Output of a DFT surrogate for materials that may not exist (not first-principles results)

We ran ML-r2SCAN+rVV10 on a neutral missing Bi atom in orthorhombic La3AuBi in Pnma, No. 62 (μ_Bi at the Bi-rich limit) and found that its ΔEf is 3.83 eV.